# Predictions of a model fitted to DFT for materials that may not exist (not first-principles results)

intermetallic Pd6AlMg2 in #189
functional: ML-r²SCAN
elastic constant (C11): 191 GPa